A fitted model's guesses for known or invented materials (not first-principles results):

When arsenic monoselenide (R3m, rhombohedral) is calculated with ML-vdW-DF3-opt2, the predicted energy gap is 0.06 eV.